Surrogate-model predictions for real and hypothetical materials (not first-principles results).

Q: What does an ML model of the study of a defect (r2SCAN, against HSE06's band edges) give for interstitial B in Mg2C (space group Fm-3m) (remark: further charges may be stable)?
A: The ΔEf of the defect at midgap under optimal growth conditions for its formation is 2.93 eV.

Q: What does an ML model of the study of a defect (r2SCAN, against HSE06's band edges) give for Na on Ca's site in Ca3SiO (space group Pnma) (remark: further charges may be stable)?
A: The ΔEf of the defect at midgap under optimal growth conditions for its formation is 0.16 eV.

Task: estimate the ML-r2SCAN with HSE06 band edges result for Al(i) in triclinic Na4GeO4 (space group P-1, triclinic) (in the growth that favours it most) (remark: further charges may be stable).
Answer: ΔHf (EF = E_VBM + Eg/2) 2.17 eV

Task: estimate the ML-r2SCAN with HSE06 band edges result for O(Se) in monoclinic Ag2Ga2SeO3 (space group C2, monoclinic) (in the growth that favours it most) (remark: further charges may be stable).
Answer: ΔHf (EF = E_VBM + Eg/2) 0.67 eV

Task: estimate the ML model of the study of a defect (r2SCAN, against HSE06's band edges) result for Be(i) in zircon-type ZrSiO4 (remark: further charges may be stable).
Answer: ΔEf of the defect at midgap under optimal growth conditions for its formation 0.39 eV

Task: estimate the ML-r2SCAN with HSE06 band edges result for Ga on Si's site in RuSi (space group P213) (in the growth that favours it most) (remark: further charges may be stable).
Answer: ΔHf (EF = E_VBM + Eg/2) 0.30 eV

Task: estimate the ML-r2SCAN with HSE06 band edges result for Pt(Te) in orthorhombic YMg14CuTe9O7 (space group P212121, orthorhombic) (in the growth that favours it most) (remark: further charges may be stable).
Answer: ΔHf (EF = E_VBM + Eg/2) 2.55 eV

Q: What does ML-r2SCAN with HSE06 band edges give for N on O's site in LaTa3O9 (space group Pnma) (in the growth that favours it most) (remark: further charges may be stable)?
A: The ΔHf (EF = E_VBM + Eg/2) is 1.84 eV.

Task: estimate the ML-r2SCAN+rVV10 with HSE06 band edges result for V(Te) in rhombohedral Ra2TeS (space group R-3m, rhombohedral) (in the growth that favours it most) (remark: further charges may be stable).
Answer: ΔHf (EF = E_VBM + Eg/2) -0.98 eV

Task: estimate the ML-r2SCAN with HSE06 band edges result for O(F) in tetragonal Ca2TeF2 (space group I4/mmm, tetragonal) (in the growth that favours it most) (remark: further charges may be stable).
Answer: ΔHf (EF = E_VBM + Eg/2) -0.60 eV

Q: What does ML-r2SCAN+rVV10 with HSE06 band edges give for H(i) in rhombohedral Cs3Lu3Zn3BPSe12 (space group R3, rhombohedral) (in the growth that favours it most) (remark: further charges may be stable)?
A: The ΔHf (EF = E_VBM + Eg/2) is 1.18 eV.

Q: What does ML-r2SCAN with HSE06 band edges give for Ir(Si) in trigonal SiC (space group P3m1, trigonal) (in the growth that favours it most) (remark: further charges may be stable)?
A: The ΔHf (EF = E_VBM + Eg/2) is 4.55 eV.

Task: estimate the ML-r2SCAN+rVV10 with HSE06 band edges result for As(Te) in orthorhombic CsHoCdTe3 (space group Cmcm, orthorhombic) (in the growth that favours it most) (remark: further charges may be stable).
Answer: ΔHf (EF = E_VBM + Eg/2) 0.31 eV

Q: What does ML-r2SCAN+rVV10 with HSE06 band edges give for V(Ga) in monoclinic GaIn2Sb3 (space group Cc, monoclinic) (in the growth that favours it most) (remark: further charges may be stable)?
A: The ΔHf (EF = E_VBM + Eg/2) is 1.80 eV.

Q: What does ML-r2SCAN with HSE06 band edges give for Ag on In's site in AgInS2 (space group I-42d) (in the growth that favours it most) (remark: further charges may be stable)?
A: The ΔHf (EF = E_VBM + Eg/2) is 1.14 eV.

Task: estimate the ML-r2SCAN+rVV10 with HSE06 band edges result for V(Al) in cubic AlSb (space group F-43m, cubic) (in the growth that favours it most) (remark: further charges may be stable).
Answer: ΔHf (EF = E_VBM + Eg/2) 2.05 eV

Task: estimate the ML-r2SCAN with HSE06 band edges result for Mg(In) in cubic In7AlAs8 (space group F-43m, cubic) (in the growth that favours it most) (remark: further charges may be stable).
Answer: ΔHf (EF = E_VBM + Eg/2) 0.47 eV

Q: What does an ML model of the study of a defect (r2SCAN, against HSE06's band edges) give for H(i) in arsenopyrite-type IrN2 (remark: further charges may be stable)?
A: The ΔEf of the defect at midgap under optimal growth conditions for its formation is 2.79 eV.

Q: What does ML-r2SCAN with HSE06 band edges give for Bi(La) in orthorhombic Sr2La2Se5 (space group Ima2, orthorhombic) (in the growth that favours it most) (remark: further charges may be stable)?
A: The ΔHf (EF = E_VBM + Eg/2) is 0.32 eV.

Task: estimate the ML-r2SCAN with HSE06 band edges result for K(Ba) in orthorhombic Ba2Si5N8 (space group Pmn21, orthorhombic) (in the growth that favours it most) (remark: further charges may be stable).
Answer: ΔHf (EF = E_VBM + Eg/2) 0.02 eV

Q: What does an ML model of the study of a defect (r2SCAN+rVV10, against HSE06's band edges) give for Co(i) in hexagonal SiAs (space group P63/mmc, hexagonal) (remark: further charges may be stable)?
A: The ΔEf of the defect at midgap under optimal growth conditions for its formation is 2.24 eV.

Task: estimate the ML-r2SCAN with HSE06 band edges result for H(i) in sillenite Bi12GeO20 (in the growth that favours it most) (remark: further charges may be stable).
Answer: ΔHf (EF = E_VBM + Eg/2) 0.28 eV

Task: estimate the ML-r2SCAN with HSE06 band edges result for N(O) in rooseveltite (BiAsO4) (in the growth that favours it most) (remark: further charges may be stable).
Answer: ΔHf (EF = E_VBM + Eg/2) 2.89 eV

Q: What does ML-r2SCAN with HSE06 band edges give for S on Ca's site in Ga4CaS7 (space group P31c) (in the growth that favours it most) (remark: further charges may be stable)?
A: The ΔHf (EF = E_VBM + Eg/2) is 1.25 eV.

Task: estimate the ML-r2SCAN with HSE06 band edges result for Se(O) in cubic Mg2SiO4 (space group Fd-3m, cubic) (in the growth that favours it most) (remark: further charges may be stable).
Answer: ΔHf (EF = E_VBM + Eg/2) 4.02 eV

Task: estimate the ML-r2SCAN with HSE06 band edges result for Rb(Ge) in orthorhombic Rb2GeAs2 (space group Ibam, orthorhombic) (in the growth that favours it most) (remark: further charges may be stable).
Answer: ΔHf (EF = E_VBM + Eg/2) 2.38 eV

Q: What does ML-r2SCAN+rVV10 with HSE06 band edges give for Th(i) in tetragonal CaLa2ThN4 (space group I4/mmm, tetragonal) (in the growth that favours it most) (remark: further charges may be stable)?
A: The ΔHf (EF = E_VBM + Eg/2) is 2.85 eV.

Q: What does ML-r2SCAN with HSE06 band edges give for Cl on O's site in Cs2Zn(H2P2O7)2·2H2O (space group P-1) (in the growth that favours it most) (remark: further charges may be stable)?
A: The ΔHf (EF = E_VBM + Eg/2) is 1.65 eV.

Task: estimate the ML model of the study of a defect (r2SCAN+rVV10, against HSE06's band edges, with one trapped carrier's self-interaction removed) result for As(S) in rhombohedral LiScS2 (space group R-3m, rhombohedral) (remark: further charges may be stable).
Answer: ΔEf of the defect at midgap under optimal growth conditions for its formation 1.34 eV

Task: estimate the ML-r2SCAN with HSE06 band edges result for Ni(Al) in hexagonal Al2O3 (space group P61, hexagonal) (in the growth that favours it most) (remark: further charges may be stable).
Answer: ΔHf (EF = E_VBM + Eg/2) 1.17 eV

Task: estimate the ML model of the study of a defect (r2SCAN, against HSE06's band edges, with one trapped carrier's self-interaction removed) result for Co(i) in monoclinic LuTaO4 (space group P2/c, monoclinic) (remark: further charges may be stable).
Answer: ΔEf of the defect at midgap under optimal growth conditions for its formation 1.84 eV

Task: estimate the ML-r2SCAN with HSE06 band edges result for H(i) in sodalite-type Mg4P6N12S (in the growth that favours it most) (remark: further charges may be stable).
Answer: ΔHf (EF = E_VBM + Eg/2) 1.94 eV